Machine-learning estimates, not calculations

{"compound": "ZB gallium arsenide", "system": "(Sr(Ga)–S(As)) defect complex", "method": "ML-estimated HSE", "pair binding energy (positive = bound) for neutral defects [eV]": 2.13}
{"compound": "alpha-quartz silica", "system": "(Feᵢ–v(Si)) defect complex", "method": "ML-estimated HSE", "pair binding energy (positive = bound) for v(Si)[-4] + Feᵢ[0] -> (v(Si)–Feᵢ)[-4] [eV]": 2.02}
{"compound": "wurtzite aluminum nitride", "system": "(Nᵢ–Mg(Al)) defect complex", "method": "estimated HSE", "remark": "shallow levels aren't counted", "ε(+1/0) − Ev [eV]": 1.11}
{"compound": "tetragonal SrTiO3", "space_group": "I4/mcm", "system": "Sb on Ti's site next to interstitial C", "method": "surrogate HSE", "pair binding energy (positive = bound) for Sb(Ti)[+1] + Cᵢ[+4] -> (Sb(Ti)–Cᵢ)[+5] [eV]": -0.11}
{"compound": "diamond-cubic germanium", "system": "(N(Ge)–Ag(Ge)) defect complex", "method": "estimated HSE", "remark": "shallow levels aren't counted", "ε(0/-1) − Ev [eV]": 0.31}
{"compound": "4H-SiC", "space_group": "P63mc", "system": "Ru on Si's site next to a vacancy of Si", "method": "ML-predicted HSE", "remark": "shallow levels aren't counted", "ε(-2/-3) − Ev [eV]": 2.83}
{"compound": "orthorhombic hafnium oxide (HfO₂)", "space_group": "Pca2₁", "system": "migration of the ruthenium interstitial, polar orthorhombic, charge state +1", "method": "ML-predicted HSE", "migration barrier [eV]": 2.57}
{"compound": "cubic boron arsenide (BAs)", "space_group": "F4̄3m", "system": "migration of the nickel interstitial, zinc-blende, charge state +1", "method": "ML-r²SCAN", "migration barrier [eV]": 1.27}